According to ML-DFT (r2SCAN), a single P ↔ V site swap in V3P4 (space group Immm) (charge: 0) has an antisite pair formation energy (nearby sites) of 4.38 eV. According to ML-DFT (r2SCAN), Rb2BaH4 (space group I-42d) has an estimated electronic band gap of 3.44 eV. According to ML-hybrid DFT (HSE06), NaAlVO4F (space group C2/c) has an estimated electronic band gap of 4.95 eV. At the ML-DFT (r2SCAN) level, the (111) face of LaO (space group Fm-3m) shows a WF of 3.14 eV.